A fitted model's guesses for known or invented materials.

Q: What does ML-r2SCAN meta-GGA give for rhombohedral Lu6US12 (R-3) (remark: without LO-TO splitting)?
A: The highest Γ-point phonon frequency is 368 cm-1.

Q: What does ML-r2SCAN meta-GGA give for orthorhombic La2AsI3 (Ibam) (remark: without LO-TO splitting)?
A: The highest Γ-point phonon frequency is 195 cm-1.

Q: What does ML-r2SCAN meta-GGA give for orthorhombic PRhS (Pca2_1) (remark: without LO-TO splitting)?
A: The highest Γ-point phonon frequency is 474 cm-1.

Q: What does ML-r²SCAN+U give for monoclinic VFeCo2Te2O11 (P2_1/m) (remark: without LO-TO splitting)?
A: The highest Γ-point phonon frequency is 889 cm-1.

Q: What does ML-r²SCAN+rVV10 give for NaInTe2 (I-42d) (remark: without LO-TO splitting)?
A: The highest Γ-point phonon frequency is 194 cm-1.

Q: What does ML-r2SCAN meta-GGA give for orthorhombic CdBeTe2 (Pmc2_1) (remark: without LO-TO splitting)?
A: The highest Γ-point phonon frequency is 461 cm-1.

Task: estimate the ML-r²SCAN+U result for rhombohedral Sc2HfVO6 (R3) (remark: without LO-TO splitting).
Answer: highest Γ-point phonon frequency 658 cm-1

Q: What does ML-r2SCAN meta-GGA give for Fr2Th(NO3)6 (P21/c) (remark: without LO-TO splitting)?
A: The highest Γ-point phonon frequency is 1554 cm-1.

Q: What does ML-r²SCANh give for K9Rb3V4O16 (I-42m) (remark: without LO-TO splitting)?
A: The highest Γ-point phonon frequency is 906 cm-1.

Q: What does ML-r²SCAN+rVV10 give for BaCa2Te3 (P-3m1) (remark: without LO-TO splitting)?
A: The highest Γ-point phonon frequency is 211 cm-1.

Q: What does ML-r²SCANh give for triclinic MnIn2F6 (P-1) (remark: without LO-TO splitting)?
A: The highest Γ-point phonon frequency is 481 cm-1.

Q: What does ML-r2SCAN meta-GGA give for tetragonal ScNiSn3 (I4mm) (remark: without LO-TO splitting)?
A: The highest Γ-point phonon frequency is 243 cm-1.

Q: What does ML-r²SCAN+U give for monoclinic ScMnTeO6 (C2/c) (remark: without LO-TO splitting)?
A: The highest Γ-point phonon frequency is 739 cm-1.

Q: What does ML-r2SCAN meta-GGA give for monoclinic Sr2Pd3O8 (P2_1/c) (remark: without LO-TO splitting)?
A: The highest Γ-point phonon frequency is 636 cm-1.

Task: estimate the ML-r2SCAN meta-GGA result for rhombohedral NaSr3NbO6 (R-3c) (remark: without LO-TO splitting).
Answer: highest Γ-point phonon frequency 703 cm-1

Task: estimate the ML-r²SCAN+U result for LiCo2P5O15 (Pc) (remark: without LO-TO splitting).
Answer: highest Γ-point phonon frequency 1330 cm-1